# Machine-learning estimates for possibly hypothetical materials (not first-principles results)

compound & symmetry & functional & result \\
\hline
Zr$_4$Bi$_2$Sb & I-42d & ML-r²SCAN & volume-specific absorption cross-section σ$_{abs}$/V of a small sphere in H₂O (400–700 nm) 14.7 μm²/μm³ \\
Cu3Sn3Sb2AsS3 & I4mm & ML-r²SCAN & zero-point energy (ZPE) 25.5 meV/atom \\
Na2AgP5O6 & P21/m & ML-r²SCAN & universal elastic anisotropy index 1.67 \\
RbRh(SO$_4$)$_2$ & C2/m & ML-r2SCAN+SOC & k-linear spin-splitting coefficient of the valence band 0.0000 eV Å \\